# Surrogate-model predictions for real and hypothetical materials (not first-principles results)

| compound | symmetry | theory | phonon free energy at 200 K [meV atom⁻¹] |
|---|---|---|---|
| Co$_{3}$Mg$_{8}$O$_{11}$ | P$\bar{1}$ | ML-r2SCAN+U | 62.9 |
| InCrAs$_{2}$O$_{6}$ | R$\bar{3}$ | ML-r2SCAN+U | 55.8 |
| RaWSeO5F2 | F-43m | ML-r²SCAN | 41.3 |
| Ca2TeAt2 | P-3m1 | ML-r²SCAN | -23.6 |
| PtAg$_{2}$O$_{2}$ | Immm | ML-r²SCAN | 16.3 |
| ZrFe2 | Fd-3m | ML-r²SCAN | 19.5 |
| IrAl$_{3}$O$_{6}$ | R3 | ML-r2SCAN+rVV10 | 82.2 |
| Ga$_{4}$ZrO$_{8}$ | C2/m | ML-r2SCAN+U | 62.4 |
| Tb3WO6(GaO3) | P63 | ML-r²SCAN | 52.7 |
| LaNiAu | Pnma | ML-r²SCAN | -21.8 |
| CaCoSe$_{2}$O$_{8}$ | R$\bar{3}$ | ML-r2SCAN+U | 58.3 |
| LaCsS$_{2}$ | P2$_{1}$/c | ML-r²SCAN | -8.4 |